* zinc-blende ZnTe(110) on top of cubic AlAs(110): ML-r2SCAN+rVV10 with HSE06 band edges valence offset (film less substrate) 0.24 eV
* Si4 Sn2 Sr5 Y2 (space group Amm2): ML-r2SCAN estimated band gap 0.00 eV
* amorphous Si45Ti29B26 oxide: ML-r2SCAN+rVV10 (remark: a learned potential made the glass) Young's modulus 55 GPa
* Ca3 Gd4 Na1 Nb1 O28 Si3 Ta4 (space group P2/m): ML-r2SCAN energy of formation -3.33 eV/atom